compound & symmetry & functional & reflectance (633 nm) [%] \\
\hline
CdGaBiSe & P-6m2 & ML-r2SCAN meta-GGA & 37 \\
BeMg6B2 & P31m & ML-r2SCAN meta-GGA & 81 \\
W3GaNb10Ca & C2/c & ML-r2SCAN meta-GGA & 60 \\
Hg3Ir & P63/mmc & ML-r2SCAN meta-GGA & 53 \\
Ir2Ti2La & I4/mmm & ML-r2SCAN meta-GGA & 52 \\
Sr4La2Cu9Ge15 & P4/mmm & ML-r2SCAN meta-GGA & 56 \\
AuAgPdGe & P4mm & ML-r2SCAN meta-GGA & 68 \\
I2Mg15Zn2 & R-3m & ML-r2SCAN meta-GGA & 81 \\